Learned estimates of DFT results for possibly hypothetical materials (not first-principles results)

With ML-r2SCAN, we obtain for AgCu$_5$ in #191 a resistivity ρ at 300 K of 2.8 uOhm cm.

With ML-r2SCAN, we obtain for Mn$_3$CuN in #221 a resistivity ρ at 300 K of 47 uOhm cm.